Machine-learning estimates, not calculations

Compound  System  Method  Remark  Trap depth E$_c$ − E$_t$ (-/3-) [eV]
monoclinic hafnium oxide  silicon-on-oxygen substitution paired with copper at an interstitial site ($\mathrm{Si_{O}}$–$\mathrm{Cu_{i}}$)  surrogate HSE06  shallow levels aren't counted  0.39